formula	functional	specific interfacial energy [J m⁻²]
GaP (110)–Ta<sub>5</sub>B<sub>6</sub> interface	ML-DFT (r2SCAN)	1.57
RhSb on Ge(111)	ML-DFT (r2SCAN)	0.40
6H-SiC (000-1)–Ni<sub>4</sub>B<sub>3</sub> interface	ML-DFT (r2SCAN)	1.68
6H-SiC (000-1)–Rh interface	ML-DFT (r2SCAN)	-0.40